# Surrogate-model predictions for possibly hypothetical materials

ML-GW (G0W0@r2SCAN) predicts that SnSrGe<sub>2</sub>S<sub>6</sub> in Cm has an estimated bandgap energy of 3.09 eV. ML-DFT-HSE06 gives MnHf<sub>10</sub>C<sub>2</sub>N<sub>10</sub> in I4/m an estimated bandgap energy of 0.00 eV.